At the ML-HSE06 + spin-orbit coupling level, GaAs0.3125Sb0.6875/In0.1875Al0.8125As0.75Sb0.25 on InAs0.9375Sb0.0625(001) (remark: this method failed a lab check) shows a hole barrier from the first layer into the second of 0.54 eV.

According to ML-r2SCAN with HSE06's shift, melt-quenched amorphous Hf–B–Si–O–N (27.6 at.% Hf, 6.7 at.% B, 5.1 at.% Si, 30.3 at.% O and 30.3 at.% N) (remark: a learned potential made the glass; this method failed a lab check) has a predicted Tauc gap of 3.53 eV.

At the ML-r2SCAN and r2SCAN+rVV10 level, YLu3Te4N4O24 [P-1] shows an electronic permittivity of 3.51.

According to ML-r2SCAN+rVV10, cubic NaBr(100)/tetragonal ThOTe(001) (remark: this method failed a lab check) has a work of separation of 0.26 J/m².

According to ML-r2SCAN+rVV10, a neutral Mg vacancy in MgZnScAlS5 [P3m1] (Mg-rich) has a formation energy of 5.48 eV.

According to ML-r2SCAN with HSE06's shift, melt-quenched amorphous Zr–Ba–B–O–N (27.4 at.% Zr, 8.7 at.% Ba, 3.6 at.% B, 42.8 at.% O and 17.5 at.% N) (remark: a learned potential made the glass; this method failed a lab check) has a predicted Tauc gap of 3.50 eV.

At the ML-HSE06 level, I at the S position in SiB2Sb2S9 [C2/c, #15] (remark: further charges may be stable) shows a transition level above valence band (+1/0) of 1.93 eV.

According to ML-r2SCAN, Y2BaO4 [C2/m, #12] has a static dielectric constant of 17.7.